Surrogate-model predictions

{"formula": "monoclinic HfO2", "sg": "P21/c", "case": "Ta on Hf's site next to interstitial C", "xc": "ML-estimated HSE06", "remark": "shallow levels aren't counted", "transition level ε(-/2-) measured from the VBM [eV]": 4.91}
{"formula": "4H-silicon carbide", "case": "Al–F defect pair (Al(C)–F(i))", "xc": "surrogate HSE06", "remark": "shallow levels aren't counted", "acceptor ionization energy (0/-) [eV]": 1.6}